Machine-learning estimates, not calculations

[ML-r2SCAN+rVV10] CsCl-type ThTe(110) on orthorhombic TiSi(001): ideal work of separation = 1.89 J m⁻²
[ML-r2SCAN+rVV10] Cmcm HfTe5(010) on Fm-3m Mg2Si(111) (remark: this method failed a lab check: work of separation): ideal work of separation = 0.41 J m⁻²